Machine-learning estimates (not simulated directly):

HfPt4In (F-43m) by ML-r2SCAN → plasma frequency 3.65 eV
Co₃Cu₃Au₆O₁₆ (#146) by ML-r²SCAN+U → bulk modulus 156 GPa